A fitted model's guesses for materials that may not exist (not first-principles results):

Task: estimate the ML-HSE06 hybrid DFT result for HfCa2O4 in Fddd.
Answer: estimated VBM–CBM gap 5.04 eV

Q: What does ML-r2SCAN meta-GGA give for a dilute Ti solute in face-centered tetragonal indium metal?
A: The enthalpy of solution from the pure element is 0.28 eV.

Q: What does ML-r2SCAN meta-GGA give for a-Ba–Hf–O–N (32.5 at.% Ba, 15.3 at.% Hf, 30.3 at.% O and 21.9 at.% N) (remark: a learned potential made the glass)?
A: The dielectric constant κ (static) is 17.4.

Q: What does ML-r²SCAN+rVV10 give for Sc(0001) on TiO2(101) (rutile structure) (remark: this method failed a lab check)?
A: The work of separation is 3.60 J m⁻².